* Rb$_2$SnAs$_2$ in Ibam: ML-r²SCAN+rVV10 effective mass of electrons 0.72 m_0
* O$_8$F$_{18}$N$_{10}$S$_2$ in P2$_1$/c: ML-r²SCAN+rVV10 effective mass of electrons 18.6 m_0
* C32H28F6N8O4Sc in P-1: ML-r²SCAN+rVV10 effective mass of electrons 13.6 m_0
* Zr$_3$Ni$_2$BiSbAs$_2$Rh$_2$ in P1: ML-r2SCAN effective mass of electrons 1.10 m_0
* Cs2Cu2TeS in Amm2: ML-r²SCAN+rVV10 effective mass of electrons 0.48 m_0
* RbBaBiF$_6$ in Cm: ML-r²SCAN+U+rVV10 effective mass of electrons 1.91 m_0
* BaVSbO$_6$ in P-31c: ML-r2SCAN effective mass of electrons 1.39 m_0
* Rb$_4$Ce$_3$GaTe$_8$ in R-3m: ML-r²SCAN+rVV10 effective mass of electrons 4.7 m_0